Estimates, from a fitted model

Columns: ML-estimated fundamental gap [electron volts]; ML-estimated thermal conductivity k [W/(m K)]; ML-estimated volume per atom [Å³]
Pb7FeBr3O7 is 2.18 0.9 21.2
NaGeAsS4 is 2.46 1.2 23.9
CrSr0.05Pb0.95O4 is 2.28 1.6 14.78
Hg4GeSe6 is 0.95 0.58 26.4
Sr3Bi4S9 is 1.08 0.9 26.0
InV4O8 is 0.56 3.7 10.54
ZnSc2Te4 is 0.59 1.5 29.0
Ba3Sn0.58Bi2.42S8 is 1.28 0.53 27.6
Cmcm PrYSe3 is 1.63 1.3 26.2
monoclinic Gd7O5F11 (C2) is 7.14 3.0 13.80
Rb2Sn3Sb2Se10 is 1.57 0.57 30.8
BaNb2V2O11 is 2.09 2.2 14.98
Cd12Ge17Ga8O58 is 3.99 3.5 11.76
Pd0.0505Hg0.9595S is 1.80 0.8 23.9
BaCu2SnTe4 is 0.85 0.9 30.9
HoSi2H3O7 is 6.99 2.1 10.68